Estimated by a model fitted to DFT

With ML-estimated HSE, we obtain for a Be_Hf-Zr_Hf pair in monoclinic HfO2 (remark: shallow levels aren't counted) a transition level above valence band (+1/0) of 0.72 eV.
With ML-estimated HSE, we obtain for O on Si's site next to interstitial Na in 4H-SiC in P63mc (remark: shallow levels aren't counted) a transition level above valence band (0/-1) of 2.38 eV.
Calculations on Sb on Ga's site next to Si on Ga's site in wurtzite GaN in P63mc with ML-estimated HSE (remark: shallow levels aren't counted) yield a transition level above valence band (+2/+1) of 2.98 eV.
With surrogate HSE, we obtain for an Al_Ti-Mo_Ti pair in rutile TiO2 a binding energy (positive if they attract) (between neutral defects) of 2.68 eV.
Calculations on an In_Zr-N_i pair in monoclinic ZrO2 with estimated HSE yield a binding energy (positive if they attract) (In_Zr(-1) + N_i(+3) → In_Zr–N_i(+2)) of 1.22 eV.
Calculations on an Y_Ga-O_i pair in β-Ga2O3 with estimated HSE yield a binding energy (positive if they attract) (between neutral defects) of 0.42 eV.